Estimates from a network trained on simulations for possibly hypothetical materials (not first-principles results):

1. RbLi2BS3 in Pnma, #62: ML-r²SCAN F_vib(100 K) 49.6 meV/atom
2. Tb2Sn3Pb3 in P-1, #2: ML-r²SCAN F_vib(100 K) 2.9 meV/atom
3. SrCa2SnTe4 in P2/m, #10: ML-r²SCAN F_vib(100 K) 10.6 meV/atom
4. TlOBr in P4/nmm, #129: ML-r2SCAN+rVV10 F_vib(100 K) 28.4 meV/atom